At the ML-r2SCAN+U level, triclinic CaAl2(P2O7)2 (P-1) shows an electron effective mass m* of 0.54 m₀.

At the ML-r2SCAN+rVV10 level, trigonal Fr8KNa3Tl4Cl24 (P3m1) shows an electron effective mass m* of 0.67 m₀.

According to ML-r2SCAN+U, tetragonal CsU2O5F (P4/mmm) has an electron effective mass m* of 4.7 m₀.

At the ML-r2SCAN+rVV10 level, monoclinic Ge7H13C7NO7 (P2_1) shows an electron effective mass m* of 1.32 m₀.

At the ML-r2SCAN+U level, CsKNiW2O8 (C2/c) shows an electron effective mass m* of 13.0 m₀.

According to ML-r2SCAN+U, tetragonal Ba3Sr3Mo4O14 (I4/mmm) has an electron effective mass m* of 1.28 m₀.

According to ML-r2SCAN, triclinic K3RbSe2O8 (P-1) has an electron effective mass m* of 0.60 m₀.

According to ML-r2SCAN, monoclinic Ac2AlBO6 (P2_1/m) has an electron effective mass m* of 0.71 m₀.

According to ML-r2SCAN+rVV10, rhombohedral Cs6Na3TeP6Au13 (R-3) has an electron effective mass m* of 0.41 m₀.

According to ML-r2SCAN, orthorhombic Na3VOSe3 (Cmc2_1) has an electron effective mass m* of 4.7 m₀.

At the ML-r2SCAN level, BiPd2F11 (I4/mcm) shows an electron effective mass m* of 1.06 m₀.

At the ML-r2SCAN level, rhombohedral Cu2MnZrS4 (R3m) shows an electron effective mass m* of 1.07 m₀.